Surrogate-model predictions (not first-principles results)

Hf₃AlN(001)/MgSb₂O₆(101) junction by ML-r2SCAN+rVV10 (remark: this method failed a lab check) -> work of separation 4.56 J/m²
Mn₃Po₆TeH₈ (space group C2/m) by ML-r2SCAN+rVV10 -> plasma frequency 1.87 eV